Machine-learning estimates

Calculations on the (103) surface of tetragonal NaCd<sub>2</sub>SiS<sub>4</sub> (space group I-4) with ML-r2SCAN yield a surface energy σ of 0.31 J m⁻².

With ML-r²SCAN+rVV10 with HSE06 band edges, we obtain for I4/mmm Cs2HgO2(001) on F-43m GaAs(100) a valence band lineup (Cs<sub>2</sub>HgO<sub>2</sub> measured from GaAs) of -1.94 eV.

Calculations on Ga<sub>Bi</sub> in trigonal Bi<sub>2</sub>Ga<sub>4</sub>S<sub>9</sub> (space group P-3c1) (growth conditions most conducive to defect formation) with ML-r²SCAN with HSE06 band edges (remark: further charges may be stable) yield an E<sub>form</sub> (E<sub>F</sub> at midgap) of 0.56 eV.

Calculations on non-crystalline SiSbTeS (atomic ratio Si:Sb:Te:S = 24:38:10:28) with ML-r²SCAN+D3 (remark: a learned potential made the glass) yield a formation energy per atom of -0.14 eV/atom.

Calculations on orthorhombic ZrFeIn<sub>4</sub> (space group Cmcm) with ML-r2SCAN yield a predicted band gap E<sub>g</sub> of 0.00 eV.

With ML-HSE06+SOC, we obtain for the Hg<sub>0.3125</sub>Zn<sub>0.6875</sub>Se<sub>0.875</sub>Te<sub>0.125</sub>/GaSb interface, coherently strained to (001)-oriented Al<sub>0.0625</sub>Ga<sub>0.9375</sub>Sb (remark: this method failed a lab check) a conduction band lineup (GaSb measured from Hg<sub>0.3125</sub>Zn<sub>0.6875</sub>Se<sub>0.875</sub>Te<sub>0.125</sub>) of 0.61 eV.

Calculations on Ga<sub>Ge</sub> in stannite Cu<sub>2</sub>CdGeTe<sub>4</sub> with ML-r²SCAN+rVV10 with HSE06 band edges (remark: further charges may be stable) yield a transition level ε(+/0) measured from the VBM of 0.01 eV.

With ML-r²SCAN+rVV10 with HSE06 band edges, we obtain for BaO(001) covered by Fe(110) a Schottky barrier to the conduction band of 0.68 eV.

Calculations on the (010) surface of orthorhombic ordered Mg<sub>0.75</sub>Zn<sub>0.25</sub>Te (space group Pmn2<sub>1</sub>) with ML-r²SCAN+rVV10 yield a surface energy σ of 0.40 J m⁻².

Calculations on Al and Sc on each other's sites in ScAlN2 (space group Pmc21) (charge: 0) with ML-r2SCAN yield a total energy change on exchanging the positions of two nearby atoms of -0.34 eV.

Calculations on non-crystalline Ga–Mg–Al–O–N (20.8 at.% Ga, 18.9 at.% Mg, 7.6 at.% Al, 34.7 at.% O and 17.9 at.% N) with ML-r²SCAN with HSE06's shift (remark: a learned potential made the glass; this method failed a lab check) yield a predicted Tauc gap energy E<sub>T</sub> of 3.09 eV.

Calculations on the (001) surface of monoclinic lutetium oxide hydroxide (space group P2<sub>1</sub>/m) with ML-r²SCAN+rVV10 yield an IP of 4.57 eV.